At the ML-r²SCAN with HSE06 band edges level, TiP/ZnTe (110) (remark: this method failed a lab check) shows a Schottky barrier Φ_n of 1.13 eV.

According to ML-r²SCAN with HSE06 band edges, PtBi on SiGe(001) (remark: this method failed a lab check) has a Schottky barrier Φ_n of 0.83 eV.

According to ML-r²SCAN with HSE06 band edges, Mo2N/AlGaSb2 (001) (remark: this method failed a lab check) has a Schottky barrier Φ_n of 0.47 eV.

At the ML-r²SCAN with HSE06 band edges level, Hf5Sn3/In2AsP (001) (remark: this method failed a lab check) shows a Schottky barrier Φ_n of -0.03 eV.

At the ML-r²SCAN with HSE06 band edges level, Nb3Au2/AlGaSb2 (110) (remark: this method failed a lab check) shows a Schottky barrier Φ_n of 0.44 eV.

At the ML-r²SCAN with HSE06 band edges level, YIr/diamond (111) (remark: this method failed a lab check) shows a Schottky barrier Φ_n of 4.18 eV.

At the ML-r²SCAN with HSE06 band edges level, Fe3Pt/Si (111) (remark: this method failed a lab check) shows a Schottky barrier Φ_n of 0.58 eV.

According to ML-r²SCAN with HSE06 band edges, Ni2Ga3/AlN (000-1) (remark: this method failed a lab check) has a Schottky barrier Φ_n of 2.71 eV.

According to ML-r²SCAN with HSE06 band edges, NiSb2/InGaAs2 (110) (remark: this method failed a lab check) has a Schottky barrier Φ_n of 0.08 eV.

According to ML-r²SCAN with HSE06 band edges, ScH2 on c-BN(001) (remark: this method failed a lab check) has a Schottky barrier Φ_n of 2.99 eV.

According to ML-r²SCAN with HSE06 band edges, TiPt3 on 4H-SiC(000-1) (remark: this method failed a lab check) has a Schottky barrier Φ_n of 1.11 eV.

According to ML-r²SCAN with HSE06 band edges, Ni4B3/diamond (110) (remark: this method failed a lab check) has a Schottky barrier Φ_n of 4.39 eV.

At the ML-r²SCAN with HSE06 band edges level, RhTe on GaAs(001) (remark: this method failed a lab check) shows a Schottky barrier Φ_n of 0.80 eV.

According to ML-r²SCAN with HSE06 band edges, YAu/In2AsP (001) (remark: this method failed a lab check) has a Schottky barrier Φ_n of -0.35 eV.

According to ML-r²SCAN with HSE06 band edges, Sr/GaN (000-1) (remark: this method failed a lab check) has a Schottky barrier Φ_n of 1.60 eV.

According to ML-r²SCAN with HSE06 band edges, ScIn3/Ga2AsSb (001) (remark: this method failed a lab check) has a Schottky barrier Φ_n of -0.18 eV.

At the ML-r²SCAN with HSE06 band edges level, TiSb2/CdZnTe2 (001) (remark: this method failed a lab check) shows a Schottky barrier Φ_n of 0.71 eV.

According to ML-r²SCAN with HSE06 band edges, ZrNi2Si2/6H-SiC (0001) (remark: this method failed a lab check) has a Schottky barrier Φ_n of 1.16 eV.

At the ML-r²SCAN with HSE06 band edges level, GdSi/6H-SiC (0001) (remark: this method failed a lab check; 4f levels left out) shows a Schottky barrier Φ_n of 0.75 eV.

According to ML-r²SCAN with HSE06 band edges, Mo2S3/ZnS (001) (remark: this method failed a lab check) has a Schottky barrier Φ_n of 1.80 eV.

At the ML-r²SCAN with HSE06 band edges level, PtSi on N-terminated diamond(110) (remark: this method failed a lab check) shows a Schottky barrier Φ_n of 2.31 eV.

According to ML-r²SCAN with HSE06 band edges, NbRh on SiGe(110) (remark: this method failed a lab check) has a Schottky barrier Φ_n of 0.70 eV.

According to ML-r²SCAN with HSE06 band edges, MoPt2Si3/4H-SiC (0001) (remark: this method failed a lab check) has a Schottky barrier Φ_n of 1.67 eV.

At the ML-r²SCAN with HSE06 band edges level, ScRh/6H-SiC (000-1) (remark: this method failed a lab check) shows a Schottky barrier Φ_n of 1.58 eV.